{"formula": "chalcopyrite MgGeSb2", "case": "Ge_Sb center, at the chemical potential limit most favorable to the defect", "xc": "ML-r2SCAN with HSE06 band edges", "remark": "further charges may be stable", "formation energy with Fermi level at valence band top (charge 0) [eV]": 1.0}
{"formula": "CrCoAl5", "sg": "No. 123", "xc": "ML-r2SCAN", "mean sound speed [km/s]": 4.8}
{"formula": "HfNbP", "sg": "Pnma", "xc": "ML-r2SCAN", "interband ε2 (0.5 eV)": 57}
{"formula": "Pt3Ge5", "sg": "No. 12", "xc": "ML-r2SCAN", "density [g/cm³]": 11}